## BP3O9 (010) (Pmc21, orthorhombic)
ML-r²SCAN results
position of filled surface states above the valence band edge: 1.12 eV